Calculated results with some random noise added

- w-AlN, Zn–vacancy defect pair (Zn_Al–V_Al): approximate HSE06 hybrid DFT (remark: Zn_Al–v_Al can rearrange into a lower defect; v_Al can rearrange into a lower defect) binding energy (positive if they attract) (between neutral defects) 0.49 eV
- α-GaN, Zn–Li defect pair (Zn_Ga–Li_i): approximate HSE06 hybrid DFT binding energy (positive if they attract) (between neutral defects) 3.31 eV
- rutile SnO2 (P4_2/mnm, no. 136), Sb–H defect pair (Sb_Sn–H_i): approximate HSE06 hybrid DFT binding energy (positive if they attract) (Sb_Sn(+1) + H_i(+1) → Sb_Sn–H_i(+2)) -0.79 eV
- tetragonal SrTiO3 (I4/mcm), Mg on Ti's site next to a vacancy of O: approximate HSE06 hybrid DFT (remark: sensitive to the host's soft mode; the perfect host can distort, which the reference lacks) binding energy (positive if they attract) (Fermi level at the conduction band's bottom) 0.08 eV
- Ca1 F2 (Fm-3m, no. 225), H–H defect pair (H_i–H_i): approximate HSE06 hybrid DFT binding energy (positive if they attract) (H_i(+1) + H_i(+1) → H_i–H_i(+2)) -0.41 eV
- monoclinic HfO2, Al–S defect pair (Al_Hf–S_O): approximate HSE06 hybrid DFT (remark: Al_Hf–S_O(+7) has rearranged away from the named sites; the host may rearrange around Al_Hf–S_O(+7); Al_Hf–S_O(+7) may not be converged; the host may rearrange around Al_Hf(+1); S_O(+8) may not be converged; a level of Al_Hf–S_O may be missing) binding energy (positive if they attract) (Fermi level at the host's own trapped hole's level) 2.75 eV
- quartz (SiO2) (P3_221, no. 154), Ga–Ge defect pair (Ga_Si–Ge_Si): approximate HSE06 hybrid DFT binding energy (positive if they attract) (Fermi level at the conduction band's bottom) -0.55 eV
- theta-Al2O3, Mg–Mg defect pair (Mg_Al–Mg_Al): approximate HSE06 hybrid DFT binding energy (positive if they attract) (Mg_Al(-1) + Mg_Al(0) → Mg_Al–Mg_Al(-1)) -0.32 eV
- 4H-SiC (P6_3mc, no. 186), Si–H defect pair (Si_C–H_i): approximate HSE06 hybrid DFT binding energy (positive if they attract) (Si_C(0) + H_i(-1) → Si_C–H_i(-1)) 0.19 eV
- diamond cubic Si, N–F defect pair (N_Si–F_i): approximate HSE06 hybrid DFT binding energy (positive if they attract) (N_Si(-1) + F_i(+1) → N_Si–F_i(0)) 1.9 eV
- Hf1 O4 Si1 (I4_1/amd, no. 141), F–N defect pair (F_O–N_O): approximate HSE06 hybrid DFT binding energy (positive if they attract) (Fermi level at mid-gap) 0.72 eV
- monoclinic ZrO2 (P21/c), Ga on Zr's site next to Ge on Zr's site: approximate HSE06 hybrid DFT binding energy (positive if they attract) (Ga_Zr(0) + Ge_Zr(0) → Ga_Zr–Ge_Zr(0)) 1.04 eV
- bixbyite In2O3 (Ia-3), C on O's site next to Si on In's site: approximate HSE06 hybrid DFT (remark: C_O–Si_In(+5) has rearranged away from the named sites; C_O–Si_In(+5) may not be converged; the host may rearrange around C_O(+4)) binding energy (positive if they attract) (C_O(+4) + Si_In(+1) → C_O–Si_In(+5)) 0.71 eV
- zinc-blende GaAs (F-43m), Be on Ga's site next to Ga on As's site: approximate HSE06 hybrid DFT binding energy (positive if they attract) (between neutral defects) 0.34 eV
- B1 MgO, Ti–vacancy defect pair (Ti_Mg–V_O): approximate HSE06 hybrid DFT binding energy (positive if they attract) (Ti_Mg(+1) + v_O(0) → Ti_Mg–v_O(+1)) 0.35 eV
- β-Ga2O3 (C2/m, no. 12), Al–Sn defect pair (Al_Ga–Sn_Ga): approximate HSE06 hybrid DFT binding energy (positive if they attract) (between neutral defects) 0.03 eV